Learned estimates of DFT results for possibly hypothetical materials (not calculations):

Within ML-r2SCAN+U and HSE06, trigonal Nb2 Ni4 O9 (P-3c1) is found to have a highest polar longitudinal frequency of 784 cm-1.
cubic Co1 Sn1 Ta1 (F-43m) was studied in ML-DFT-r2SCAN, where its highest polar longitudinal frequency equals 308 cm-1.
Within ML-r2SCAN and HSE06, orthorhombic Nd3 O7 Tc1 (C222_1) is found to have a highest polar longitudinal frequency of 742 cm-1.
triclinic Al2 B1 O6 V1 (P-1) was studied in ML-r2SCAN+U and HSE06, where its highest polar longitudinal frequency equals 1200 cm-1.
Within ML-DFT-r2SCAN, rhombohedral O6 Rb2 Te1 Zr1 (R3) is found to have a highest polar longitudinal frequency of 726 cm-1.
Within ML-r2SCAN and r2SCAN+rVV10, rhombohedral Ag2 Ca1 O2 (R3) is found to have a highest polar longitudinal frequency of 575 cm-1.
Within ML-DFT-r2SCAN, rhombohedral Ba2 C6 N6 O6 Sr1 (R-3) is found to have a highest polar longitudinal frequency of 1601 cm-1.
monoclinic O28 Sn6 Te3 Ti6 (C2/c) was studied in ML-DFT-r2SCAN, where its highest polar longitudinal frequency equals 857 cm-1.
Within ML-DFT-r2SCAN, cubic S3 Se1 Zn4 (P-43m) is found to have a highest polar longitudinal frequency of 330 cm-1.
monoclinic Ag1 O6 Si2 V1 (C2/c) was studied in ML-r2SCAN+U and HSE06, where its highest polar longitudinal frequency equals 1139 cm-1.
monoclinic F8 In2 Ti1 (C2/m) was studied in ML-r2SCAN+U and HSE06, where its highest polar longitudinal frequency equals 687 cm-1.
Within ML-r2SCAN and r2SCAN+rVV10, Mg3Mn6Zn3Te4O8 (C2) is found to have a highest polar longitudinal frequency of 627 cm-1.
K2Pt3HfS6 (R-3m) was studied in ML-r2SCAN and r2SCAN+rVV10, where its highest polar longitudinal frequency equals 365 cm-1.
Within ML-DFT-r2SCAN, tetragonal Hf1 O4 Pb1 (I4_1md) is found to have a highest polar longitudinal frequency of 698 cm-1.
double perovskite Sr2DySbO6 was studied in ML-r2SCAN and HSE06, where its highest polar longitudinal frequency equals 719 cm-1.
monoclinic F1 H2 O2 Y1 (P2_1/m) was studied in ML-r2SCAN and r2SCAN+rVV10, where its highest polar longitudinal frequency equals 3768 cm-1.